However they are worded, all statements below give machine-learned estimates of the named method's results, not calculations or measurements. Some random noise has been added.

The estimated DFT-HSE06 prediction for the binding energy (positive if they attract) (between neutral defects) of a manganese-on-silicon substitution neighboring iron at an interstitial site (Mn_Si–Feᵢ) in zinc-blende SiGe (F4̄3m, no. 216, chemically ordered alloy) is 2.0 eV.
[estimated DFT-HSE06] The binding energy (positive if they attract) (between neutral defects) for the lanthanum–oxygen complex ($\mathrm{La_{Ge}}$–$\mathrm{O_{i}}$) in diamond-cubic Ge (Fd$\bar{3}$m, #227) is 1.38 eV.
In estimated DFT-HSE06, the interstitial detachment energy (cost of moving the added interstitial far from the cluster, all species neutral) associated with the complex formed when an interstitial lithium atom joins the AsV complex in diamond cubic Si (#227) is 2.1 eV.
Q: What is the estimated DFT-HSE06 binding energy E$_b$ (positive = bound) for neutral defects for Ti on Ge's site next to interstitial W in diamond-cubic Ge (Fd-3m)? A: 2.0 eV.
The value we adopt for the estimated DFT-HSE06 interstitial-to-cluster binding energy of diamond-cubic Ge (Fd-3m) containing the Ta_i defect attached to the vacancy-dopant cluster As3V (remark: all defects neutral) is 2.3 eV.
For the binding energy (positive if they attract) (between neutral defects) for Ru on Ge's site next to S on Ge's site in diamond-cubic Ge (Fd-3m), the estimated DFT-HSE06 value is 1.8 eV.
In the case of the B_i-Mn_Ge complex in zinc-blende SiGe (atomically ordered alloy), the binding energy of the complex (neutral defects, energy released on pairing) from estimated DFT-HSE06 is about 3.7 eV.
[estimated DFT-HSE06] The pair binding energy (isolated defects minus complex) for neutral pair from neutral constituents for the In–Nb complex (In_Ge–Nb_Ge) in zinc-blende Si₀.₅Ge₀.₅ (compositionally ordered alloy) is 1.3 eV.
